Approximate values from a learned model for known or invented materials (not first-principles results):

ML-r2SCAN meta-GGA run on MgNi3Zr2 [#123] finished: universal anisotropy = 0.43
ML-r2SCAN meta-GGA run on Lu3Ga2H15S6O9 [P3m1] finished: electron effective mass along c = 0.70 m_0
ML-DD-r2SCANH with spin-orbit coupling run on Ba3ZrTa4O15 [P1] finished: lowest direct band-to-band transition energy minus band gap in DD-r2SCANH = 0.208 eV
ML-r2SCAN meta-GGA run on Mg3Al36Zn10Ga2 [#1] finished: total DOS at the Fermi energy = 0.347 per eV per atom
ML-r2SCAN meta-GGA run on Cu3AgZn4 [#123] finished: interband imaginary permittivity ε″ at 0.5 eV = 35.1
ML-r2SCAN+U+rVV10 run on TaFe2F11 [#4] finished: largest spin magnetic moment in an atom-centered sphere = 4.09 μB
ML-r2SCAN+rVV10 shifted to the HSE06 gap run on SnBrCl [Pnma] finished: ideal solar cell efficiency for a 0.5 μm thick absorber with direct absorption only = 0.9 %
ML-r2SCAN meta-GGA run on Ni8Pd4Ga [P3] finished: interband imaginary permittivity ε″ at 1 eV = 48.5
ML-HSE06 hybrid DFT run on Sr7Zr(BO3)6 [#148], point defect Cr_{Zr} (remark: further charges may be stable) finished: transition level ε(0/-) measured down from the CBM = 4.33 eV
ML-r2SCAN meta-GGA run on InIr2Zn3 [#65] finished: second-order elastic constant C44 = 69.2 GPa
ML-r2SCAN meta-GGA run on HfNi3Pt3C [R-3c] finished: interband imaginary permittivity ε″ at 0.75 eV = 52
ML-r2SCAN+rVV10 shifted to the HSE06 gap run on Cs2NaSrCl5 [#36] finished: n(589 nm) = 1.63
ML-r2SCAN meta-GGA run on Pr2SnO5 [P-1] (remark: 4f levels left out) finished: estimated dE_g/d ln V = -3.49 eV
ML-r2SCAN meta-GGA run on Ca3B6Ir2Ru4 [P4mm] finished: interband imaginary permittivity ε″ at 3 eV = 11.3
ML-r2SCAN meta-GGA run on SnMoO5 [#14] finished: magnetization M = 0.000 Bohr magnetons per atom
ML-r2SCAN meta-GGA run on ErIr2Si2 [#139] finished: lowest-energy plasmon = 18.5 eV